ML-DFT (r2SCAN) predicts that 34.2B2O3–65.8ZnO glass (mol%) (remark: a learned potential made the glass) has a zero-frequency dielectric constant of 8. ML-DFT (r2SCAN) gives Ge63In14S23 glass (remark: a learned potential made the glass) a zero-frequency dielectric constant of 26. ML-DFT (r2SCAN) predicts that Na11Se89 glass (remark: a learned potential made the glass) has a zero-frequency dielectric constant of 10. ML-DFT (r2SCAN) gives amorphous Al94La6 oxide (remark: a learned potential made the glass) a zero-frequency dielectric constant of 10. ML-DFT (r2SCAN) gives 88.3ZrO2–11.7La2O3 glass (mol%) (remark: a learned potential made the glass) a zero-frequency dielectric constant of 24. ML-DFT (r2SCAN) predicts that In29Ge5Ag66 glass (remark: a learned potential made the glass) has a zero-frequency dielectric constant of 19. ML-DFT (r2SCAN) predicts that 63.9In2O3–32.8HfO2–3.3ZnO glass (mol%) (remark: a learned potential made the glass) has a zero-frequency dielectric constant of 17. ML-DFT (r2SCAN) gives Lu0.39Hf0.37Zr0.24O1.358N0.298 glass (remark: a learned potential made the glass) a zero-frequency dielectric constant of 21. ML-DFT (r2SCAN) gives 31.6Al2O3–51.3HfO2–17.1WO3 glass (mol%) (remark: a learned potential made the glass) a zero-frequency dielectric constant of 13. ML-DFT (r2SCAN) predicts that 68.7SiO2–16.6B2O3–6.1La2O3–8.6HfO2 glass (mol%) (remark: a learned potential made the glass) has a zero-frequency dielectric constant of 6.0. ML-DFT (r2SCAN) gives 55HfO2–37SiO2–8TiO2 glass (mol%) (remark: a learned potential made the glass) a zero-frequency dielectric constant of 12. ML-DFT (r2SCAN) predicts that amorphous Al69Zr18La13 oxide (remark: a learned potential made the glass) has a zero-frequency dielectric constant of 14.